# ML estimates for real and hypothetical materials (not first-principles results)

tetragonal Ga4BeLiAs5 (space group I-4, tetragonal) was studied in ML-r²SCAN, where its electron effective mass m* equals 0.12 mₑ.
Within ML-r2SCAN+rVV10, monoclinic Na7Rb6P7H18Se15 (space group C2/m, monoclinic) is found to have an electron effective mass m* of 0.6 mₑ.